Estimates for ideal, clean interfaces

[estimated r²SCAN+rVV10] Ir₂Si(010) [Pnma]/In₄Te₃(010) [Pnnm] (remark: this method failed a lab check: work of separation): work of interfacial separation = 1.1 J m⁻²
[estimated r²SCAN+rVV10] HfSi(210) [Pnma]/Zr₃GeO₈(001) [I-42m] (remark: this method failed a lab check: work of separation): work of interfacial separation = 1.98 J m⁻²
[estimated r²SCAN+rVV10] F-43m NiMnSb(111) on Fm-3m Cu(100): work of interfacial separation = 2.82 J m⁻²
[estimated r²SCAN+rVV10] NiSi(011) [Pnma]/TiO(20-1) [C2/m]: work of interfacial separation = 2.29 J m⁻²
[estimated r²SCAN+rVV10] Hf(0001) bonded to AlF₃(01−12) (remark: this method failed a lab check: a work of adhesion's change between two substrates): work of separation (WoS) = 1.06 J m⁻²
[estimated r²SCAN+rVV10] CoPt(101) [P4/mmm]/PtTe₂(0001) [P-3m1]: work of interfacial separation = 1.62 J m⁻²
[estimated r²SCAN+rVV10] AgMg(110) bonded to RuB₂(110) (remark: this method has passed no lab check, and failed one on pairs that react): work of separation (WoS) = 2.75 J m⁻²
[estimated r²SCAN+rVV10] TaTe₄(100) [P4/mcc]/HfO₂(11-1) [P2₁/c] (remark: this method failed a lab check: work of separation): work of interfacial separation = 0.44 J m⁻²
[estimated r²SCAN+rVV10] Ti₂GaN(0001) [P6₃/mmc]/Ca₃VN₃(100) [Cmcm] (remark: this method failed a lab check: work of separation): work of interfacial separation = 1.66 J m⁻²
[estimated r²SCAN+rVV10] Al₃Sc(111) bonded to Sr-terminated SrZrO₃(010) (remark: this method failed a lab check: a work of adhesion's change between two substrates): work of separation (WoS) = 1.07 J m⁻²
[estimated r²SCAN+rVV10] Rb₂Se(111) [Fm-3m]/MgCl₂(0001) [P-3m1]: work of interfacial separation = 0.15 J m⁻²
[estimated r²SCAN+rVV10] Pmmn RuB2(001) on I4/mcm W5Si3(110): work of interfacial separation = 4.82 J m⁻²
[estimated r²SCAN+rVV10] Ta₄AlC₃(0001) [P6₃/mmc]/LaCuO₃(10-14) [R-3c]: work of interfacial separation = 5.34 J m⁻²
[estimated r²SCAN+rVV10] HfSi₂(010) [Cmcm]/Ti₅Al₂C₃(0001) [R-3m]: work of interfacial separation = 5.14 J m⁻²
[estimated r²SCAN+rVV10] Fm-3m Th(100) on P-62m Yb3Si5(10-11): work of interfacial separation = 2.46 J m⁻²
[estimated r²SCAN+rVV10] Pd(111) bonded to YVO₄(100) (remark: this method failed a lab check: a work of adhesion's change between two substrates): work of separation (WoS) = 0.93 J m⁻²
[estimated r²SCAN+rVV10] Pm-3m TiRu(100) on P3221 CaIr2P2(10-10) (remark: this method failed a lab check: work of separation): work of interfacial separation = 3.19 J m⁻²
[estimated r²SCAN+rVV10] Ba₂BiSbO₆(10-14) [R-3]/Bi₂O₂Se(103) [I4/mmm]: work of interfacial separation = 0.8 J m⁻²
[estimated r²SCAN+rVV10] ZnSnO₃(11-20) [R3c]/LaCrO₃(100) [Pnma]: work of interfacial separation = 3.2 J m⁻²
[estimated r²SCAN+rVV10] SrPd₅(0001) [P6/mmm]/Co₂AlSi₂(11-20) [P-3m1]: work of interfacial separation = 3.73 J m⁻²
[estimated r²SCAN+rVV10] ScPt(110) [Pm-3m]/LaZn₅(10-10) [P6/mmm]: work of interfacial separation = 2.42 J m⁻²
[estimated r²SCAN+rVV10] BaO₂(110) [I4/mmm]/AlInN₂(110) [Pmc2₁] [wurtzite (10-10)]: work of interfacial separation = 1.04 J m⁻²
[estimated r²SCAN+rVV10] KErTe₂(10-14) [R-3m]/CaGa₄O₇(100) [C2/c]: work of interfacial separation = 1.18 J m⁻²
[estimated r²SCAN+rVV10] Ta₅Ge₃(110) [I4/mcm]/WP₂(021) [Cmc2₁]: work of interfacial separation = 3.75 J m⁻²
[estimated r²SCAN+rVV10] P6/mmm LaCu2(0001) on Fd-3m LaPt2(111): work of interfacial separation = 2.58 J m⁻²
[estimated r²SCAN+rVV10] NdGa₂(0001) [P6/mmm]/TiGe₂(010) [Fddd]: work of interfacial separation = 2.42 J m⁻²
[estimated r²SCAN+rVV10] NbIr₃(111) [Pm-3m]/ZnPtF₆(01-12) [R-3] (remark: this method failed a lab check: work of separation): work of interfacial separation = 1.39 J m⁻²
[estimated r²SCAN+rVV10] TmMg(100) [Pm-3m]/ScSe(100) [Fm-3m]: work of interfacial separation = 1.87 J m⁻²
[estimated r²SCAN+rVV10] CuGaSe₂(103) [I-42d]/CaPdF₆(01-12) [R-3]: work of interfacial separation = 0.8 J m⁻²
[estimated r²SCAN+rVV10] Pnma SrRuO3(010) on Pm-3m TlCl(110) (remark: this method failed a lab check: work of separation): work of interfacial separation = 0.72 J m⁻²
[estimated r²SCAN+rVV10] P-421c Pd4Se(001) on Fm-3m SrO(100) (remark: this method failed a lab check: work of separation): work of interfacial separation = 1.82 J m⁻²
[estimated r²SCAN+rVV10] Ti₂N(110) [P4₂/mnm]/MgAu(111) [Pm-3m]: work of interfacial separation = 3.18 J m⁻²